README: all listed values are machine-learned estimates of what the stated method would give and should not be cited as calculations or measurements. Some random noise has been added.

Evaluating the defect-pair binding energy (all species neutral, positive for attraction) for the nearest-neighbour pair of the Mn-on-Sn substitution and one Ta atom in an interstitial position in rutile SnO2 with ML-estimated HSE06 gives 3.5 eV.
With ML-estimated HSE06, the pair binding energy for a complex of Sr on the Ti sublattice and a single Ta interstitial at nearest-neighbour separation in TiO2 (P42/mnm) (remark: all defects neutral) is 5.37 eV.
Q: What is the ML-estimated HSE06 pair dissociation energy (energy needed to split the neutral pair into isolated neutral defects) for an extra Nb atom between lattice sites and the Zr_Sn substitutional defect on neighbouring sites in SnO (P4/nmm)? A: about -0.4 eV.
For one Na atom in place of a host La atom in the first coordination shell of the Pd interstitial in rhombohedral LaAlO3, ML-estimated HSE06 gives the neutral-state binding energy as 5.9 eV.
